Estimates for ideal, clean interfaces

Crystal, Functional, Remark, Work of separation [J m-2]
Cmcm YGe3(001) on Immm K2PtS2(011), ML-r2SCAN+rVV10, this method failed a lab check: work of separation, 0.52
Fm-3m Ni(100) on P21/m MoTe2(001), ML-r2SCAN+rVV10, -, 1.67
orthorhombic Pb3O4(100)/zircon GdVO4(110) junction, ML-r2SCAN+rVV10, -, 0.67
orthorhombic Nb2B3(010)/tetragonal Ga2Te5(101) junction, ML-r2SCAN+rVV10, this method failed a lab check: work of separation, 2.7
Mo(110)/CoSi2(110) interface, ML-r2SCAN+rVV10, "this method has passed no lab check, and failed one on pairs that react", 4.4
cubic ScPt3(100)/tetragonal BaTiO3(100) junction, ML-r2SCAN+rVV10, this method failed a lab check: work of separation, 2.52
CsCl-type TiRe(111)/tetragonal WSi2(001) junction, ML-r2SCAN+rVV10, -, 5.57
I41/amd CaCrO4(100) on P42/nmc ZrO2(101), ML-r2SCAN+rVV10, -, 1.09
hexagonal Sr(10-10)/trigonal CaZn2As2(0001) junction, ML-r2SCAN+rVV10, this method failed a lab check: work of separation, 1.41
rhombohedral Ti2O3(11-20)/orthorhombic BaPd(010) junction, ML-r2SCAN+rVV10, -, 0.91
tetragonal CoPt(001)/tetragonal Sr2Nb5O9(001) junction, ML-r2SCAN+rVV10, -, 1.9
cubic ZrIr3(110)/tetragonal CuAu(001) junction, ML-r2SCAN+rVV10, -, 4.64
hexagonal close-packed Os(10-10)/monoclinic NdSe2(100) junction, ML-r2SCAN+rVV10, this method failed a lab check: work of separation, 2.3
Bi(0001)/CeO2(110) interface, ML-r2SCAN+rVV10, this method failed a lab check: a work of adhesion's change between two substrates, 0.47
hexagonal Ru(0001)/orthorhombic SrV2O6(100) junction, ML-r2SCAN+rVV10, this method failed a lab check: work of separation, 0.78
RuAl(110)/BeAl2O4(100) interface, ML-r2SCAN+rVV10, this method failed a lab check: a work of adhesion's change between two substrates, 1.55